ML-r²SCAN+rVV10 shifted to the HSE06 gap gives Ca$_{18}$H$_{14}$BrNO$_2$ (No. 2) an α$_{dir}$(589 nm) of 8.2 per μm.